Estimated by a model fitted to DFT

At the ML-estimated HSE06 level, a N interstitial defect neighboring a Zn-for-In substitution in cubic indium(III) oxide shows an Eb for Zn(In)⁻ + N(i)²⁺ ⇌ (Zn(In)-N(i))⁺ (isolated defects minus complex) of 1.73 eV.
According to ML-predicted HSE06, a Fe interstitial defect neighboring a substitutional vanadium impurity in c-silicon has an Eb for Fermi energy at mid-gap (isolated defects minus complex) of 0.71 eV.
At the ML-HSE06 level, a Si antisite on the O site neighboring a Re-for-Si substitution in hafnium silicate (HfSiO4) (space group I4_1/amd) (remark: shallow levels aren't counted) shows a charge-state transition level (8+/6+) referenced to the VBM of 1.26 eV.
At the estimated HSE06 level, the Si vacancy neighboring a Cd-for-Si substitution in zircon (ZrSiO4) (remark: shallow levels aren't counted) shows a charge-state transition level (2-/3-) referenced to the VBM of 3.06 eV.
According to ML-predicted HSE06, a substitutional S impurity neighboring a substitutional F impurity in carbon (C) (space group Fd-3m) has an Eb for Fermi energy at mid-gap (isolated defects minus complex) of 5.87 eV.
According to ML-predicted HSE06, a Mo-for-B substitution neighboring a Cd-for-B substitution in hexagonal boron nitride has an Eb for Cd(B)⁰ + Mo(B)²⁺ ⇌ (Cd(B)-Mo(B))²⁺ (isolated defects minus complex) of 1.83 eV.
At the estimated HSE06 level, a Si-for-Sn substitution neighboring a C-for-O substitution in rutile tin dioxide (space group P4_2/mnm) (remark: shallow levels aren't counted) shows a charge-state transition level (6+/4+) under the CBM of 1.77 eV.
According to ML-estimated HSE06, Se on O's site next to interstitial Na in Si2N2O (space group Cmc21) (remark: shallow levels aren't counted) has a charge-state transition level (+/-) under the CBM of 1.69 eV.
According to ML-predicted HSE06, a Co interstitial defect neighboring a C-for-F substitution in α-calcium fluoride has an Eb for C(F)²⁻ + Co(i)⁺ ⇌ (C(F)-Co(i))⁻ (isolated defects minus complex) of 2.45 eV.
At the ML-HSE06 level, a C interstitial neighboring an Ag-for-C substitution in 4H-silicon carbide (space group P6_3mc) shows an Eb for Fermi energy at mid-gap (isolated defects minus complex) of 3.21 eV.
At the ML-HSE06 level, a Fe interstitial defect neighboring a Mg-for-Zn substitution in zincblende zinc telluride shows an Eb for Mg(Zn)⁰ + Fe(i)²⁺ ⇌ (Mg(Zn)-Fe(i))²⁺ (isolated defects minus complex) of 0.13 eV.
At the ML-HSE06 level, the Hf vacancy neighboring an In-for-Hf substitution in o-hafnia (space group Pca2_1) (remark: shallow levels aren't counted) shows a charge-state transition level (2-/3-) referenced to the VBM of 2.02 eV.
According to ML-estimated HSE06, Se on As's site next to a vacancy of As in zinc-blende GaAs (space group F-43m) has an Eb for Se(As)⁺ + V(As)⁻ ⇌ (Se(As)-V(As))⁰ (isolated defects minus complex) of 0.55 eV.
At the surrogate r²SCAN level, Ga migration by the interstitial mechanism in SiO2 (space group P3221) (α-quartz, charge +1) shows a migration barrier of 0.24 eV.
According to ML-predicted HSE06, a Li-for-Si substitution neighboring an As-for-N substitution in β-silicon nitride (remark: shallow levels aren't counted) has a charge-state transition level (3+/2+) referenced to the VBM of 0.6 eV.
At the ML-predicted HSE06 level, a Ti-for-Ga substitution neighboring a Te-for-O substitution in monoclinic gallium(III) oxide (remark: shallow levels aren't counted) shows a charge-state transition level (3+/+) referenced to the VBM of 1.3 eV.
At the ML-estimated HSE06 level, Ga migration by the interstitial mechanism in AlN (space group P63mc) (wurtzite, charge -1) shows a migration barrier of 1.5 eV.
At the ML-estimated r²SCAN level, O migration by the interstitial mechanism in TiSi2 (space group Fddd) (C54) shows a migration barrier of 1.05 eV.
According to surrogate HSE06, a Si-for-O substitution neighboring a Ge-for-Zr substitution in monoclinic zirconium dioxide has an Eb for Fermi energy at mid-gap (isolated defects minus complex) of 2.69 eV.
At the ML-estimated r²SCAN level, diffusion of Cd-site Hf via Cd vacancies in zincblende cadmium telluride (space group F-43m) (2- charge state) shows a migration barrier of 1.38 eV.
At the estimated HSE06 level, Co(i) migration in hexagonal lanthana (space group P-3m1) (3+ charge state) shows a migration barrier of 1.68 eV.
According to surrogate HSE06, Ga on O's site next to Zn on Al's site in θ-Al2O3 (space group C2/m) has an Eb for Fermi energy at mid-gap (isolated defects minus complex) of 1.25 eV.
According to ML-estimated r²SCAN, diffusion of N-site Ga via N vacancies in WC-type tantalum nitride (space group P-6m2) has a migration barrier of 4.98 eV.
According to ML-HSE06, a Ti-for-Zn substitution neighboring a Sb-for-Zn substitution in IGZO (InGaZnO4) (space group P2/m) (long-range-ordered alloy) (remark: shallow levels aren't counted) has a charge-state transition level (3+/2+) referenced to the VBM of 2.81 eV.